Estimated by a model fitted to DFT

Crystal & Symmetry & System & Theory & Remark & (0/-1) defect level below the bottom of the conduction band [eV] \\
\hline
monoclinic HfO2 & No. 14 & V_{O}-N_{O} pair & ML-estimated DFT-HSE06 & shallow levels aren't counted & 1.31 \\